Machine-learning estimates for known or invented materials:

ML-r2SCAN gives BNbO4 (space group Ibam) an effective mass of electrons of 1.88 m0.
ML-r2SCAN gives ZrTiS2O2 (space group P-1) an effective mass of electrons of 1.83 m0.
ML-r2SCAN+rVV10 predicts that NaBiCaBr6 (space group P-1) has an effective mass of electrons of 1.34 m0.
ML-r2SCAN+rVV10 gives C22H36N4O8 (space group Pmn21) an effective mass of electrons of 7.7 m0.
ML-r2SCAN+rVV10 gives PmBO2F2 (space group P21/c) an effective mass of electrons of 3.4 m0.
ML-r2SCAN gives SrCaU2O8 (space group P2/m) an effective mass of electrons of 6.4 m0.
ML-r2SCAN+rVV10 gives TlAuCl2 (space group R-3m) an effective mass of electrons of 0.57 m0.
ML-HSE06 with spin-orbit coupling where it matters, over all directions predicts that CaZnS2 (space group Pna21) has an effective mass of electrons of 0.35 m0.
ML-r2SCAN gives CuIn4Nb5O20 (space group P-1) an effective mass of electrons of 8.2 m0.
ML-r2SCAN+U gives Mn2OBr2 (space group I4/mmm) an effective mass of electrons of 0.77 m0.
ML-r2SCAN+rVV10 predicts that K2NaAl2BiO6 (space group C2/m) has an effective mass of electrons of 1.06 m0.
ML-r2SCAN+rVV10 gives RbPr4TlGa2Br18 (space group P3) an effective mass of electrons of 3.7 m0.
ML-r2SCAN+rVV10, without spin-orbit coupling, over all directions gives CaZnSe2 (space group P-4m2) an effective mass of electrons of 0.237 m0.
ML-r2SCAN predicts that BiGa2Al(LaO3)4 (space group P21) has an effective mass of electrons of 1.15 m0.
ML-r2SCAN+rVV10 predicts that InAl2Sb3 (space group P-4m2) has an effective mass of electrons of 0.253 m0.
ML-r2SCAN+rVV10 gives Na3Al7Zn6C2S14 (space group I-42m) an effective mass of electrons of 0.31 m0.
ML-r2SCAN gives AuAlGeSe4 (space group I-4) an effective mass of electrons of 0.195 m0.
ML-r2SCAN+rVV10 predicts that Cs2PdBr6 (space group Fm-3m) has an effective mass of electrons of 0.55 m0.
ML-r2SCAN+rVV10 predicts that Rb2Na2TeS (space group P4mm) has an effective mass of electrons of 0.28 m0.
ML-r2SCAN+rVV10 gives ReAl31Sb8As24 (space group R3m) an effective mass of electrons of 0.83 m0.
ML-r2SCAN gives AgBSe4O14 (space group P21/c) an effective mass of electrons of 0.70 m0.
ML-r2SCAN+rVV10 predicts that Al2GeSb2HfO12 (space group Cmm2) has an effective mass of electrons of 0.40 m0.
ML-r2SCAN+rVV10 predicts that SnTeS4 (space group P2/m) has an effective mass of electrons of 0.39 m0.
ML-r2SCAN+rVV10 gives Fr3P2Cl9 (space group P-3m1) an effective mass of electrons of 0.60 m0.
ML-r2SCAN, without spin-orbit coupling, over all directions gives Na4ZrO4 (space group P-1) an effective mass of electrons of 0.51 m0.
ML-r2SCAN+U predicts that BeNiSrF6 (space group P42nm) has an effective mass of electrons of 38 m0.
ML-r2SCAN+rVV10 gives C6H18Cl4P2W (space group P21/c) an effective mass of electrons of 10.6 m0.
ML-r2SCAN+rVV10 gives Na3ScInBiS6 (space group P-1) an effective mass of electrons of 0.73 m0.
ML-r2SCAN gives Sc4N2S3 (space group C2/m) an effective mass of electrons of 1.10 m0.
ML-r2SCAN+rVV10 predicts that Mg3Ti2Bi2O11 (space group R3m) has an effective mass of electrons of 1.44 m0.
ML-r2SCAN+rVV10 predicts that TaXeF7 (space group P21/c) has an effective mass of electrons of 6.5 m0.
ML-r2SCAN gives In3PO4 (space group P63) an effective mass of electrons of 0.43 m0.